Machine-learning estimates, not calculations

Cu<sub>3</sub>Sn (100) with a Sr<sub>2</sub>Ru<sub>3</sub>O<sub>10</sub> (100) overlayer; surrogate r²SCAN+rVV10; work of separation 1.3 J/m²
Hf<sub>2</sub>Ge (211) with a HoAs (100) overlayer; surrogate r²SCAN+rVV10; work of separation 1.8 J/m²
C2/m NbSb2(10-1) on I4/mmm Na2HgO2(001); surrogate r²SCAN+rVV10 (remark: this method failed a lab check: work of separation); work of separation 0.3 J/m²
Pm-3m TiRu(110) on Fd-3m TiW(111) [bcc (111)]; surrogate r²SCAN+rVV10; work of separation 4.3 J/m²
Nb (100) with a ThP (100) overlayer; surrogate r²SCAN+rVV10; work of separation 2.6 J/m²
Ta<sub>2</sub>Se (001) with a LaRu<sub>2</sub> (100) overlayer; surrogate r²SCAN+rVV10; work of separation 1.4 J/m²
Pm-3m PaIr3(100) on P42/mnm GeO2(100); surrogate r²SCAN+rVV10 (remark: this method failed a lab check: work of separation); work of separation 2.3 J/m²
P63/mmc Er(10-10) on Pnma YAlO3(001); surrogate r²SCAN+rVV10 (remark: this method failed a lab check: work of separation); work of separation 2.4 J/m²
ZnSe (100) with a CsF (100) overlayer; surrogate r²SCAN+rVV10; work of separation 0.4 J/m²
SrGeTeO<sub>6</sub> (11-20) with a Bi<sub>2</sub>TeO<sub>6</sub> (110) overlayer; surrogate r²SCAN+rVV10; work of separation 1.6 J/m²
Rh (110) with an Ir<sub>3</sub>Ge<sub>7</sub> (110) overlayer; surrogate r²SCAN+rVV10; work of separation 4.4 J/m²
Fm-3m LaBi(100) on I4/mmm Ba2ZnN2(001); surrogate r²SCAN+rVV10 (remark: this method failed a lab check: work of separation); work of separation 0.6 J/m²
P4/mmm FePt(001) on Pm-3m YPd3(111); surrogate r²SCAN+rVV10; work of separation 3.3 J/m²
VTc (100) with a Cr<sub>3</sub>C<sub>2</sub> (101) overlayer; surrogate r²SCAN+rVV10; work of separation 5.3 J/m²
NaBiO<sub>3</sub> (0001) with a MoN (11-20) overlayer; surrogate r²SCAN+rVV10 (remark: this method failed a lab check: work of separation); work of separation 5.1 J/m²
AlInN<sub>2</sub> (100) [wurtzite (11-20)] with an Ac (110) overlayer; surrogate r²SCAN+rVV10 (remark: this method failed a lab check: work of separation); work of separation 2.3 J/m²
Sn(100) on CaCO3(10−14) (calcite structure); surrogate r²SCAN+rVV10 (remark: this method failed a lab check: a work of adhesion's change between two substrates); work of separation 0.3 J/m²
SnSe (100) [Pnma] with a Ni (110) overlayer; surrogate r²SCAN+rVV10 (remark: this method failed a lab check: work of separation); work of separation 2.1 J/m²
SrAs (10-10) with a Nb<sub>5</sub>Se<sub>4</sub> (100) overlayer; surrogate r²SCAN+rVV10 (remark: this method failed a lab check: work of separation); work of separation 0.8 J/m²
rhombohedral LaAlO<sub>3</sub> (01-12) with a NdCd (110) overlayer; surrogate r²SCAN+rVV10 (remark: this method failed a lab check: work of separation); work of separation 1.8 J/m²
La<sub>4</sub>Ti<sub>3</sub>O<sub>12</sub> (0001) with a Pt<sub>3</sub>Ge (101) overlayer; surrogate r²SCAN+rVV10 (remark: this method failed a lab check: work of separation); work of separation 1.3 J/m²
MoP (10-11) with a PtSn (10-11) overlayer; surrogate r²SCAN+rVV10; work of separation 2.7 J/m²
Fm-3m Cu(110) on Fm-3m YN(100); surrogate r²SCAN+rVV10 (remark: this method failed a lab check: work of separation); work of separation 1.8 J/m²
TiO<sub>2</sub> (100) [P4<sub>2</sub>/mnm] with a SrNbO<sub>3</sub> (010) overlayer; surrogate r²SCAN+rVV10 (remark: this method failed a lab check: work of separation); work of separation 1.6 J/m²
Bi<sub>2</sub>Al<sub>4</sub>O<sub>9</sub> (001) with a PaIr<sub>3</sub> (100) overlayer; surrogate r²SCAN+rVV10 (remark: this method failed a lab check: work of separation); work of separation 1.9 J/m²
FeAl<sub>6</sub> (100) with an In (101) overlayer; surrogate r²SCAN+rVV10; work of separation 1.3 J/m²
YOF (0001) with a CaPtO<sub>3</sub> (010) overlayer; surrogate r²SCAN+rVV10; work of separation 0.8 J/m²
WB (001) with an IrO<sub>2</sub> (110) overlayer; surrogate r²SCAN+rVV10; work of separation 2.9 J/m²
TiRe (110) with a Ni (110) overlayer; surrogate r²SCAN+rVV10; work of separation 5.4 J/m²
AlF<sub>3</sub> (01-12) with a TiSi<sub>2</sub> (001) [Cmcm] overlayer; surrogate r²SCAN+rVV10 (remark: this method failed a lab check: work of separation); work of separation 0.4 J/m²
NiF<sub>2</sub> (110) with a Ru (10-10) overlayer; surrogate r²SCAN+rVV10 (remark: this method failed a lab check: work of separation); work of separation 1.2 J/m²
AlB2-type YSi<sub>2</sub> (10-10) with a ScSb (100) overlayer; surrogate r²SCAN+rVV10; work of separation 1.1 J/m²